Estimates from a network trained on simulations for real and hypothetical materials (not first-principles results).

amorphous GaSiTeSe (atomic ratio Ga:Si:Te:Se = 11:4:69:16) / ML-r2SCAN+D3 (remark: a learned potential made the glass) / energy of formation: -0.06 eV per atom
amorphous SeS (atomic ratio Se:S = 22:78) / ML-r2SCAN+D3 (remark: a learned potential made the glass) / energy of formation: 0.04 eV per atom
amorphous Si22.5Sc6.4Ta4.7O66.4 / ML-r²SCAN (remark: a learned potential made the glass) / energy of formation: -3.04 eV per atom
amorphous Si–Sc–O–N (28 at.% Si, 9.8 at.% Sc, 44.7 at.% O and 17.4 at.% N) / ML-r²SCAN (remark: a learned potential made the glass) / energy of formation: -2.51 eV per atom
amorphous SiAsTe (atomic ratio Si:As:Te = 16:17:67) / ML-r2SCAN+D3 (remark: a learned potential made the glass) / energy of formation: 0.07 eV per atom
amorphous AsSbTeS (atomic ratio As:Sb:Te:S = 16:13:16:55) / ML-r2SCAN+D3 (remark: a learned potential made the glass) / energy of formation: -0.04 eV per atom
amorphous La–Si–Ta–O–N (23.5 at.% La, 12.9 at.% Si, 4 at.% Ta, 36.3 at.% O and 23.2 at.% N) / ML-r²SCAN (remark: a learned potential made the glass) / energy of formation: -2.59 eV per atom
amorphous Sb65Al29Sr6 oxide / ML-r²SCAN (remark: a learned potential made the glass) / energy of formation: -2.21 eV per atom
amorphous Si20Ge34Te31Se15 / ML-r2SCAN+D3 (remark: a learned potential made the glass) / energy of formation: 0.02 eV per atom
amorphous Si30.1Mg4.9O65 / ML-r²SCAN (remark: a learned potential made the glass) / energy of formation: -2.90 eV per atom
amorphous Si41Mg30Y21Sc8 oxide / ML-r²SCAN (remark: a learned potential made the glass) / energy of formation: -3.20 eV per atom
amorphous Si28.8Ta3.9O67.3 / ML-r²SCAN (remark: a learned potential made the glass) / energy of formation: -2.92 eV per atom
amorphous Si57Y29Sc11Ta3 oxide / ML-r²SCAN (remark: a learned potential made the glass) / energy of formation: -3.26 eV per atom
amorphous GaGeSiS (atomic ratio Ga:Ge:Si:S = 17:22:14:47) / ML-r2SCAN+D3 (remark: a learned potential made the glass) / energy of formation: -0.35 eV per atom
amorphous GeAsSe (atomic ratio Ge:As:Se = 7:17:76) / ML-r2SCAN+D3 (remark: a learned potential made the glass) / energy of formation: -0.02 eV per atom
amorphous SiSeS (atomic ratio Si:Se:S = 31:8:61) / ML-r2SCAN+D3 (remark: a learned potential made the glass) / energy of formation: -0.58 eV per atom
amorphous Al15Si14.3Ta5.6O65.1 / ML-r²SCAN (remark: a learned potential made the glass) / energy of formation: -2.99 eV per atom
amorphous Ge41As19S40 / ML-r2SCAN+D3 (remark: a learned potential made the glass) / energy of formation: -0.09 eV per atom
amorphous Y–Al–Si–O–N (15.7 at.% Y, 12.9 at.% Al, 11.7 at.% Si, 47.3 at.% O and 12.6 at.% N) / ML-r²SCAN (remark: a learned potential made the glass) / energy of formation: -2.91 eV per atom
amorphous Si–Al–O–N (26.7 at.% Si, 11.4 at.% Al, 44.5 at.% O and 17.3 at.% N) / ML-r²SCAN (remark: a learned potential made the glass) / energy of formation: -2.36 eV per atom
amorphous As12Sb14Te74 / ML-r2SCAN+D3 (remark: a learned potential made the glass) / energy of formation: 0.08 eV per atom
amorphous Y18.4Si12.4Al6.8O62.5 / ML-r²SCAN (remark: a learned potential made the glass) / energy of formation: -3.41 eV per atom
amorphous Si18Al17.2Sr1.5O63.3 / ML-r²SCAN (remark: a learned potential made the glass) / energy of formation: -3.02 eV per atom
amorphous Al71Y21Si8 oxide / ML-r²SCAN (remark: a learned potential made the glass) / energy of formation: -3.26 eV per atom
amorphous Si–Y–O–N (24.4 at.% Si, 15.6 at.% Y, 36 at.% O and 24 at.% N) / ML-r²SCAN (remark: a learned potential made the glass) / energy of formation: -2.48 eV per atom
amorphous Si–Mg–O–N (31.8 at.% Si, 3.9 at.% Mg, 57.9 at.% O and 6.4 at.% N) / ML-r²SCAN (remark: a learned potential made the glass) / energy of formation: -2.68 eV per atom
amorphous As89La11 oxide / ML-r²SCAN (remark: a learned potential made the glass) / energy of formation: -1.98 eV per atom
amorphous GaAsSe (atomic ratio Ga:As:Se = 13:32:55) / ML-r2SCAN+D3 (remark: a learned potential made the glass) / energy of formation: -0.19 eV per atom
amorphous InGaAsSe (atomic ratio In:Ga:As:Se = 14:5:31:50) / ML-r2SCAN+D3 (remark: a learned potential made the glass) / energy of formation: -0.28 eV per atom
amorphous Si–Mg–Ta–Al–O–N (12.9 at.% Si, 10.7 at.% Mg, 8.9 at.% Ta, 4.4 at.% Al, 58.7 at.% O and 4.4 at.% N) / ML-r²SCAN (remark: a learned potential made the glass) / energy of formation: -2.82 eV per atom
amorphous Mg27.1Al10.9Ta3.1Si2.6O56.3 / ML-r²SCAN (remark: a learned potential made the glass) / energy of formation: -2.94 eV per atom
amorphous GeSiS (atomic ratio Ge:Si:S = 27:10:63) / ML-r2SCAN+D3 (remark: a learned potential made the glass) / energy of formation: -0.37 eV per atom